Estimates from a network trained on simulations for real and hypothetical materials (not simulated directly):

Ni₃GePb₄S₈ [C2, #5] was studied in ML-r2SCAN+rVV10, where its Young's modulus of elasticity equals 56 GPa.